Estimates, from a fitted model

# ML-estimated formation enthalpy [eV/atom]; ML-estimated volume per atom [Å³]; ML-estimated tensile modulus [GPa]; ML-estimated room-temperature thermal conductivity [W/(m K)]
GaTe₃ -0.28 31.7 39.6 1.1
InO2 -1.5 11.99 175 13
Ca₂Ag (Pnma) -0.23 31.8 30.5 51
BiS₀.₅₆Se₀.₄₄I -0.38 30.9 29.9 0.59
Nd₃LaO (Pm-3m) -1.3 27.3 78 16
LaRh -0.71 23.2 57 33
Ca₅S₃ -1.8 26.7 60 8
Mn₂NiPd -0.29 13.80 177 64